# Values estimated by a neural network

We ran ML-r2SCAN shifted to the HSE06 gap on SnZrMg2N4 in P2/m and found that its birefringence at 589 nm is 0.23. When Ti3B2P6O24 in R3 is calculated with ML-r2SCAN shifted to the HSE06 gap, the birefringence at 589 nm is 0.014. When Ba3NCl3 in C2/m is calculated with ML-r2SCAN+rVV10 shifted to the HSE06 gap, the birefringence at 589 nm is 0.06. When C15H12N4O4 in P-1 is calculated with ML-r2SCAN+rVV10 shifted to the HSE06 gap, the birefringence at 589 nm is 0.7. When Ag5OICl2 in Immm is calculated with ML-r2SCAN+rVV10 shifted to the HSE06 gap, the birefringence at 589 nm is 0.12. When MnPO4F in C2/c is calculated with ML-r2SCAN+U shifted to the HSE06 gap, the birefringence at 589 nm is 0.5. When HgK6Se4 in P6_3mc is calculated with ML-r2SCAN+rVV10 shifted to the HSE06 gap, the birefringence at 589 nm is 0.018. We ran ML-r2SCAN+U shifted to the HSE06 gap on NiMgF6 in R-3 and found that its birefringence at 589 nm is 0.013. We ran ML-r2SCAN+rVV10 shifted to the HSE06 gap on SnP2O7 in P212121 and found that its birefringence at 589 nm is 0.012. We ran ML-r2SCAN+rVV10 shifted to the HSE06 gap on HfSc3Rb3S8 in R-3m and found that its birefringence at 589 nm is 0.24. We ran ML-r2SCAN shifted to the HSE06 gap on MgCs6O4 in P6_3mc and found that its birefringence at 589 nm is 0.03. We ran ML-r2SCAN+U+rVV10 shifted to the HSE06 gap on TaNb2CrP5O21 in C2/m and found that its birefringence at 589 nm is 0.3. We ran ML-r2SCAN+rVV10 shifted to the HSE06 gap on TaZn2Y2N5 in P2_1/m and found that its birefringence at 589 nm is 0.21. When TcO2H3 in P2_1/c is calculated with ML-r2SCAN+rVV10 shifted to the HSE06 gap, the birefringence at 589 nm is 0.4. We ran ML-r2SCAN+rVV10 shifted to the HSE06 gap on LiErSnSe4 in I-4 and found that its birefringence at 589 nm is 0.11. When BiYLi2Te4 in P2/m is calculated with ML-r2SCAN+rVV10 shifted to the HSE06 gap, the birefringence at 589 nm is 0.6. We ran ML-r2SCAN shifted to the HSE06 gap on YSb3Te6 in P21/m and found that its birefringence at 589 nm is 0.7. When AlSc2YS6 in C2/c is calculated with ML-r2SCAN+rVV10 shifted to the HSE06 gap, the birefringence at 589 nm is 0.07. When Ba2CaTe3 in P-3m1 is calculated with ML-r2SCAN+rVV10 shifted to the HSE06 gap, the birefringence at 589 nm is 0.020. We ran ML-r2SCAN shifted to the HSE06 gap on La4Fr5Si4O16F in I-4 and found that its birefringence at 589 nm is 0.010. When N18H18Bi2Br6S4 in P-1 is calculated with ML-r2SCAN+rVV10 shifted to the HSE06 gap, the birefringence at 589 nm is 0.17. We ran ML-r2SCAN shifted to the HSE06 gap on Ga2H3As3O9 in P6_3/m and found that its birefringence at 589 nm is 0.04. When Ni2Mg5Si8O22F2 in C2/m is calculated with ML-r2SCAN shifted to the HSE06 gap, the birefringence at 589 nm is 0.03. When Re2Rb3K3H4O12 in I4_122 is calculated with ML-r2SCAN shifted to the HSE06 gap, the birefringence at 589 nm is 0.03. When Ba11Se7S5 in P2_1 is calculated with ML-r2SCAN+rVV10 shifted to the HSE06 gap, the birefringence at 589 nm is 0.008. When CaB2C2 in Pnnm is calculated with ML-r2SCAN shifted to the HSE06 gap, the birefringence at 589 nm is 1.4. We ran ML-r2SCAN shifted to the HSE06 gap on Ta2Bi2SnO9 in Cmc2_1 and found that its birefringence at 589 nm is 0.06. When BaMg3Pd6O16 in P-1 is calculated with ML-r2SCAN+U shifted to the HSE06 gap, the birefringence at 589 nm is 0.24. We ran ML-r2SCAN shifted to the HSE06 gap on CaCs4Si2Se6 in Pna2_1 and found that its birefringence at 589 nm is 0.05. When zinc silicon diphosphide in I-42d is calculated with ML-r2SCAN shifted to the HSE06 gap, the birefringence at 589 nm is 0.018. We ran ML-r2SCAN shifted to the HSE06 gap on Cu2Ge3S8 in C2/m and found that its birefringence at 589 nm is 0.6. We ran ML-r2SCAN shifted to the HSE06 gap on anhydrous chrome alum in P2_1/c and found that its birefringence at 589 nm is 0.021.